Task: estimate the ML-r2SCAN result for a-Zr₆₄Y₁₆Ir₁₁Hf₉ (at.%) (remark: a learned potential made the glass; the modulus is about 15% above a fully relaxed glass's).
Answer: Young's modulus 64 GPa